Estimated by a model fitted to DFT

{"compound": "4H-SiC", "system": "P_Si-Sb_C complex", "method": "ML-estimated DFT-HSE06", "remark": "shallow levels aren't counted", "(2+/0) thermodynamic transition level above the valence band edge [eV]": 2.64}
{"compound": "monoclinic ZrO2", "space_group": "P21/c", "system": "Mg_Zr-Nb_Zr complex", "method": "ML-DFT-HSE06", "association energy for neutral pair from neutral constituents (> 0 is attractive) [eV]": 2.46}
{"compound": "α-quartz GeO2", "space_group": "P3121", "system": "K_Ge-S_O complex", "method": "estimated DFT-HSE06", "association energy for (K_Ge–S_O)[2+] from K_Ge[+] + S_O[+] (> 0 is attractive) [eV]": 4.85}
{"compound": "α-SnO", "system": "Mn_Sn-Y_Sn complex", "method": "ML-predicted DFT-HSE06", "association energy for neutral pair from neutral constituents (> 0 is attractive) [eV]": 0.47}